Crystal  Space group  Case  Functional  Remark  Result
hexagonal Pb4YTb7N4  P63/mmc, no. 194  -  ML-r2SCAN+rVV10  -  energy of formation -1.33 eV per atom
orthorhombic SBr4  Ama2, no. 40  -  ML-r2SCAN+rVV10  -  shear modulus 4.59 GPa
tetragonal Ga3SbP2Pd19Au3  I4/mmm, no. 139  -  ML-DFT-r2SCAN  -  energy of formation -0.41 eV per atom
Ta6B4C5  C2/m  (001) surface  ML-DFT-r2SCAN  -  adsorption energy of H by r2SCAN -0.56 eV
V3Pd on Ga2AsSb(110)  -  -  ML-DFT-r2SCAN  -  interface energy 0.58 J/m²
amorphous Si79Ta21 oxynitride with 40% N  -  -  ML-r2SCAN+rVV10  a learned potential made the glass  Young's modulus 128 GPa
orthorhombic Au6Mg5Ge  Cmmm, no. 65  (201) surface  an ML model of the study of adsorption in HSE06+D4 (starting from r2SCAN's structures)  -  adsorption energy of H by HSE06+D4 -0.10 eV
tetragonal ZrSiBi  I4/mmm, no. 139  -  ML-r2SCAN+rVV10  -  energy of formation -0.49 eV per atom
Zn0.1875Cd0.8125S0.625Se0.375/ZnSe1−xTex (x = 0.0625) interface, pseudomorphic on ZnSe0.9375Te0.0625(001)  -  -  ML-HSE06+SOC  this method failed a lab check  hole barrier from the first layer into the second -0.37 eV
rhombohedral GeV2O7  R-3c, no. 167  -  ML-r2SCAN+rVV10  without LO-TO splitting  top optical phonon 1053 cm⁻¹
Ir3V–amorphous Al2O3 interface, with 2 interfacial O atoms per nm²  -  -  ML-DFT-r2SCAN  a learned potential made the glass  unrelaxed work of separation 2.02 J/m²
ML HfS2 supported on NiSi2(111)  -  -  ML-r2SCAN+rVV10  -  unrelaxed work of separation 0.51 J/m²